| Formula | Method | Remark | Hole barrier height [eV] |
|---|---|---|---|
| VIr on CdZnTe2(001) | ML-r2SCAN with HSE06 band edges | this method failed a lab check | 0.59 |
| Nb3Pb on 6H-SiC(0001) | ML-r2SCAN with HSE06 band edges | this method failed a lab check | 2.18 |
| AlGaN2(000-1) covered by YS | ML-r2SCAN with HSE06 band edges | this method failed a lab check | 2.61 |
| AlN(10-10) covered by Yb3Si5 | ML-r2SCAN with HSE06 band edges | this method failed a lab check | 3.13 |
| YIn3 on H-terminated diamond(001) | ML-r2SCAN with HSE06 band edges | this method failed a lab check | 0.81 |
| 3C-SiC(001) covered by Sr5Si3 | ML-r2SCAN with HSE06 band edges | this method failed a lab check | 1.73 |
| Ge(001) covered by TaN | ML-r2SCAN with HSE06 band edges | this method failed a lab check | 0.03 |
| Ga2AsSb(001) covered by AuZn | ML-r2SCAN with HSE06 band edges | this method failed a lab check | 0.18 |
| Si(001) covered by Nb2Se, with P segregation | ML-r2SCAN with HSE06 band edges | this method failed a lab check | 0.71 |
| 6H-SiC(000-1) covered by Au2Pb | ML-r2SCAN with HSE06 band edges | this method failed a lab check | 1.65 |
| AlAs(110) covered by TiZn2 | ML-r2SCAN with HSE06 band edges | this method failed a lab check | 1.27 |
| ScP on InGaAs2(110) | ML-r2SCAN with HSE06 band edges | this method failed a lab check | 0.52 |
| ZnO(0001) covered by Nb3Ga | ML-r2SCAN with HSE06 band edges | this method failed a lab check | 3.09 |
| GaN(0001) covered by Ni2In3 | ML-r2SCAN with HSE06 band edges | this method failed a lab check | 2.32 |
| c-BN(110) covered by TiNi2Ga | ML-r2SCAN with HSE06 band edges | this method failed a lab check | 2.89 |
| CdTe(001) covered by SrSi | ML-r2SCAN with HSE06 band edges | this method failed a lab check | 1.42 |